Output of a DFT surrogate for known or invented materials:

With ML-r2SCAN+rVV10, we obtain for Os(0001) in contact with Li2CO3(001) (remark: this method failed a lab check) an interface separation energy of 0.5 J m⁻².

With ML-r2SCAN+rVV10, we obtain for amorphous In64Ga26Al10 oxide (remark: a learned potential made the glass) a gravimetric density of 6.2 g/cm3.

Calculations on InxAl1−xAs (x = 0.4375)/InxGa1−xP (x = 0.875), coherently strained to (110)-oriented InP with ML-HSE06 + spin-orbit coupling (remark: this method failed a lab check) yield an E_v(In0.4375Al0.5625As) - E_v(In0.875Ga0.125P) of 0.1 eV.

With ML-hybrid DFT (HSE06), we obtain for YScSe3 (Imm2) a predicted VBM–CBM gap of 1.5 eV.